Machine-learning estimates, not calculations

Task: estimate the ML-estimated r2SCAN+rVV10 result for cubic KZnF$_3$(110) covered by orthorhombic Sr$_2$Ta$_2$O$_7$(010).
Answer: work of separation 0.78 J m-2

Task: estimate the ML-estimated r2SCAN+rVV10 result for monoclinic PbTi$_3$O$_7$(100) covered by half-Heusler YNiSb(110).
Answer: work of separation 1.57 J m-2

Task: estimate the ML-estimated r2SCAN+rVV10 result for tetragonal BaSrTi$_2$O$_6$(110) [perovskite (100)] covered by tetragonal BaO$_2$(001).
Answer: work of separation 1.88 J m-2

Q: What does ML-estimated r2SCAN+rVV10 give for Cmcm BaPd(010) on P63/mmc Ti(10-10)?
A: The work of separation is 1.95 J m-2.

Task: estimate the ML-estimated r2SCAN+rVV10 result for CrB-type NiB(010) covered by hexagonal TiSe(10-10).
Answer: work of separation 1.49 J m-2

Task: estimate the ML-estimated r2SCAN+rVV10 result for Au(111) on Sn-ended CaSnO3(010) (orthorhombic perovskite structure) (remark: this method failed a lab check: a work of adhesion's change between two substrates).
Answer: work of separation 1.12 J m-2

Q: What does ML-estimated r2SCAN+rVV10 give for Li(110) in contact with Si-terminated RuSi(111) (remark: this method has passed no lab check, and failed one on pairs that react)?
A: The work of separation is 2.54 J m-2.

Task: estimate the ML-estimated r2SCAN+rVV10 result for rhombohedral In$_6$WO$_{12}$(0001) covered by cubic ZrIr$_3$(111) (remark: this method failed a lab check: work of separation).
Answer: work of separation 1.87 J m-2

Task: estimate the ML-estimated r2SCAN+rVV10 result for rhombohedral B(01-12) covered by cubic Rb$_2$Te(111).
Answer: work of separation 0.56 J m-2

Q: What does ML-estimated r2SCAN+rVV10 give for monoclinic TaON(100) covered by trigonal Ta$_2$C(10-10) (remark: this method failed a lab check: work of separation)?
A: The work of separation is 3.22 J m-2.

Task: estimate the ML-estimated r2SCAN+rVV10 result for C2/m TaSb2(10-1) on Pm-3m LaZn(100).
Answer: work of separation 2.36 J m-2

Q: What does ML-estimated r2SCAN+rVV10 give for CuPd(110) in contact with NbO(110) (remark: this method has passed no lab check, and failed one on pairs that react)?
A: The work of separation is 3.09 J m-2.

Task: estimate the ML-estimated r2SCAN+rVV10 result for orthorhombic Sr$_2$Ta$_2$O$_7$(010) covered by orthorhombic Sb$_2$Se$_3$(100).
Answer: work of separation 0.29 J m-2

Task: estimate the ML-estimated r2SCAN+rVV10 result for orthorhombic Fe$_3$C(010) covered by orthorhombic CaAg(010).
Answer: work of separation 2.28 J m-2

Task: estimate the ML-estimated r2SCAN+rVV10 result for rhombohedral RbTmO$_2$(10-11) covered by cubic Si(111).
Answer: work of separation 0.79 J m-2

Task: estimate the ML-estimated r2SCAN+rVV10 result for hexagonal ZrB$_2$(11-20) covered by cubic ZrRh$_3$(100).
Answer: work of separation 4.9 J m-2

Task: estimate the ML-estimated r2SCAN+rVV10 result for Pmmn Cu3Al(001) on P42/mnm ZnF2(110) (remark: this method failed a lab check: work of separation).
Answer: work of separation 0.75 J m-2

Task: estimate the ML-estimated r2SCAN+rVV10 result for orthorhombic MgTi$_2$O$_5$(001) covered by monoclinic MoO$_2$(010) (remark: this method failed a lab check: work of separation).
Answer: work of separation 0.86 J m-2

Q: What does ML-estimated r2SCAN+rVV10 give for Pm-3m NbO(110) on F-43m InAs(110) (remark: this method failed a lab check: work of separation)?
A: The work of separation is 2.04 J m-2.

Q: What does ML-estimated r2SCAN+rVV10 give for Y(0001) in contact with Si-terminated CoSi(111) (remark: this method has passed no lab check, and failed one on pairs that react)?
A: The work of separation is 3.81 J m-2.

Task: estimate the ML-estimated r2SCAN+rVV10 result for Ir(111) in contact with ε-TaN-type TaN(10−11) (remark: this method has passed no lab check, and failed one on pairs that react).
Answer: work of separation 3.82 J m-2

Task: estimate the ML-estimated r2SCAN+rVV10 result for R-3c AlF3(10-11) on P41212 TeO2(101).
Answer: work of separation 0.34 J m-2

Q: What does ML-estimated r2SCAN+rVV10 give for Fm-3m TiC(100) on P6/mmm NbAu2(10-10)?
A: The work of separation is 3.32 J m-2.

Q: What does ML-estimated r2SCAN+rVV10 give for Rh(111) on LiTaO3(11−20) (lithium niobate structure) (remark: this method failed a lab check: a work of adhesion's change between two substrates)?
A: The work of separation is 1.34 J m-2.

Task: estimate the ML-estimated r2SCAN+rVV10 result for cuprite Cu$_2$O(111) covered by cubic LaNi$_2$(111) (remark: this method failed a lab check: work of separation).
Answer: work of separation 2.43 J m-2

Q: What does ML-estimated r2SCAN+rVV10 give for fcc Pd(110) covered by cubic LaPb$_3$(110)?
A: The work of separation is 3.27 J m-2.

Q: What does ML-estimated r2SCAN+rVV10 give for tetragonal Sr$_2$TiO$_4$(001) covered by B2 TbMg(100) (remark: this method failed a lab check: work of separation)?
A: The work of separation is 2.32 J m-2.

Task: estimate the ML-estimated r2SCAN+rVV10 result for orthorhombic GeS(100) covered by orthorhombic Y$_4$C$_5$(110) (remark: this method failed a lab check: work of separation).
Answer: work of separation 1.26 J m-2

Q: What does ML-estimated r2SCAN+rVV10 give for Be(0001) in contact with Ca-terminated CaZrO$_3$(010) (remark: this method failed a lab check: a work of adhesion's change between two substrates)?
A: The work of separation is 1.31 J m-2.

Q: What does ML-estimated r2SCAN+rVV10 give for cubic TiIr$_3$(100) covered by tetragonal Zr$_3$Te(110)?
A: The work of separation is 5.79 J m-2.

Q: What does ML-estimated r2SCAN+rVV10 give for Ca(111) in contact with LiNbO$_3$(11−20) (remark: this method failed a lab check: a work of adhesion's change between two substrates)?
A: The work of separation is 1.92 J m-2.

Q: What does ML-estimated r2SCAN+rVV10 give for fcc Pd(111) covered by cubic ZrRh$_3$(111)?
A: The work of separation is 4.63 J m-2.